Surrogate-model predictions

* romarchite (SnO), Re on Sn's site next to interstitial H: ML-estimated HSE06 Eb for neutral defects (energy cost of separating the pair) 0.04 eV
* elemental silicon, Ga–N defect pair (Ga_Si–N_i): estimated HSE06 Eb for neutral defects (energy cost of separating the pair) 1.43 eV
* low quartz (silicon dioxide), Ge–P defect pair (Ge_Si–P_Si): surrogate HSE06 Eb for (Ge_Si–P_Si) (q = +1) formed from Ge_Si (q = 0) + P_Si (q = +1) (energy cost of separating the pair) 0.09 eV
* baddeleyite-type hafnium dioxide, F–Li defect pair (F_O–Li_Hf): ML-estimated HSE06 (remark: shallow levels aren't counted) (+1/+2) charge transition level above the VBM 0.28 eV
* gallium(III) nitride, Cu–Li defect pair (Cu_Ga–Li_Ga): ML-estimated HSE06 Eb for (Cu_Ga–Li_Ga) (q = -4) formed from Cu_Ga (q = -2) + Li_Ga (q = -2) (energy cost of separating the pair) -1.83 eV
* sapphire (aluminium oxide), vacancy–Na defect pair (V_O–Na_i): ML-estimated HSE06 (remark: shallow levels aren't counted) (−3/−1) charge transition level above the VBM 8.02 eV
* wurtzite beryllia, As–Li defect pair (As_O–Li_Be): estimated HSE06 Eb for neutral defects (energy cost of separating the pair) 3.11 eV
* gallium(III) phosphide, diffusion of Ga-site Hf via Ga vacancies, charge state -2: surrogate r2SCAN migration barrier 2.11 eV
* monoclinic zirconium oxide (space group P21/c), Fe–Hf defect pair (Fe_Zr–Hf_Zr): ML-predicted HSE06 (remark: shallow levels aren't counted) (−1/0) charge transition level above the VBM 1.26 eV
* rhombohedral lanthanum aluminum oxide, Mo–Y defect pair (Mo_Al–Y_La): ML-estimated HSE06 Eb for p-type limit, EF = Ev (energy cost of separating the pair) -0.02 eV
* 4H-carborundum, N–Sn defect pair (N_Si–Sn_Si): ML-HSE06 Eb for n-type limit, EF = Ec (energy cost of separating the pair) 0.39 eV
* germanium, Zn–O defect pair (Zn_Ge–O_i): ML-HSE06 Eb for (Zn_Ge–O_i) (q = -2) formed from Zn_Ge (q = -2) + O_i (q = 0) (energy cost of separating the pair) 0.03 eV
* HfZrO4 (space group Pc), B on Zr's site next to C on O's site, an ordered alloy: ML-HSE06 (remark: shallow levels aren't counted) (+1/+3) charge transition level above the VBM 3.35 eV
* gallium(III) arsenide, Sn–Ta defect pair (Sn_Ga–Ta_Ga): ML-HSE06 (remark: shallow levels aren't counted) (+2/+3) charge transition level above the VBM 0.32 eV
* beta-Ga2O3 (space group C2/m), Fe on Ga's site next to Na on Ga's site: estimated HSE06 (remark: shallow levels aren't counted) (0/+1) charge transition level above the VBM 0.75 eV
* zircon-type hafnium orthosilicate, Fe–Mg defect pair (Fe_Hf–Mg_Si): ML-HSE06 Eb for neutral defects (energy cost of separating the pair) 1.11 eV